# Surrogate-model predictions for materials that may not exist (not calculations)

We ran ML-r2SCAN on KEuIrH₆ in P1̄ (remark: without LO-TO splitting) and found that its ω_max(Γ) is 1953 cm-1.
When TiPdGe on Ge(001) is calculated with ML-r2SCAN with HSE06 band edges (remark: this method failed a lab check), the barrier height ΦBn is 0.56 eV.
We ran ML-r2SCAN and r2SCAN+rVV10 on CdSnI6 in R3 and found that its ion-clamped dielectric constant is 5.85.
When Ni3YCu2 in P4mm is calculated with ML-r2SCAN, the incompressibility is 143 GPa.
We ran ML-HSE06 on the BaTiV₂O₈(101̄0) surface in P3̄m1 (from the bulk band edges) and found that its ionisation energy is 9.74 eV.
When HgBa₂O₃ in C2/m is calculated with ML-r2SCAN, the incompressibility is 56 GPa.
We ran ML-r2SCAN on BaTi₂(P₂Te₆)₂ in C2 (remark: without LO-TO splitting) and found that its ω_max(Γ) is 449 cm-1.
When C₂H₆ClN₅ in P2₁2₁2₁ is calculated with ML-r2SCAN+rVV10, the CBM effective mass is 6.0 m0.